Estimates, from a fitted model

# ML-estimated energy gap [eV]; ML-estimated volume per atom [Å³]
Bi$_{2}$InClO$_{4}$ is 2.40 16.16
chromium iridium germanide CrIrGe is 0.40 14.26
HoI$_{1.2}$Br$_{1.8}$ (R-3) is 4.11 37.4
EuCu$_{2}$GeS$_{3.84}$O$_{0.16}$ is 2.23 20.2
CuY$_{0.1}$Bi$_{0.9}$SeO is 0.86 17.42
LiCa$_{0.9}$Ba$_{0.1}$AlF$_{6}$ is 12.15 11.83
zinc tin selenide ZnSnSe$_{3}$ is 1.72 26.2
Na$_{3}$Y$_{0.99}$Ce$_{0.01}$P$_{2}$O$_{8}$ (P2$_{1}$/m) is 7.42 12.43
gold terbium telluride AuTbTe$_{4}$ is 0.40 29.6
Cs$_{3}$BN$_{2}$ is 2.56 27.7
barium yttrium silver sulfide BaYAgS$_{3}$ is 2.61 24.1
CuFe(CN)4 is 3.23 15.98
silver hydride AgH$_{2}$ is 3.02 9.81
calcium holmium aluminum oxide Ca$_{3}$HoAl$_{4}$O$_{12}$ is 6.37 12.45
manganese cobalt fluoride Mn$_{0.95}$Co$_{0.05}$F$_{2}$ is 8.29 13.01
Cs3Sm(AsS4)2 is 2.35 31.2
InSe0.28Te0.72 is 0.47 29.1
AgErO2 is 3.57 15.92
europium lutetium sulfide EuLu$_{2}$S$_{4}$ is 1.89 23.2
YSbAg0.03Pt0.97 is 0.19 23.1
rubidium calcium nitride Rb$_{2}$CaN$_{12}$ is 4.90 16.59
lithium tantalum telluride Li$_{3}$TaTe$_{4}$ is 2.04 31.9
lithium niobium oxide LiNbO$_{4}$ is 3.34 11.62
Li$_{0.8}$Zn$_{0.2}$Ge$_{1.88}$B$_{0.12}$N$_{3}$ is 3.68 11.22